Properties predicted by machine learning (not simulated directly)

ML-r2SCAN with hybrid band edges run on amorphous AlTaO4 on monolayer MoSe2 (remark: a learned potential made the glass; this method failed a lab check) finished: electron barrier = 1.14 eV
ML-r2SCAN with hybrid band edges run on film of a-TiO₁.₇₁N₀.₁₉ on 1L-MoSe₂ (remark: a learned potential made the glass; this method failed a lab check) finished: electron barrier = -0.06 eV
ML-r2SCAN with hybrid band edges run on amorphous Zr0.7Al0.3O1.59N0.18 on monolayer MoS2 (remark: a learned potential made the glass; this method failed a lab check) finished: electron barrier = 1.86 eV
ML-r2SCAN with hybrid band edges run on film of a-Hf₀.₅Sc₀.₅O₁.₅N₀.₁₇ on InAs (remark: a learned potential made the glass; this method failed a lab check) finished: electron barrier = 3.14 eV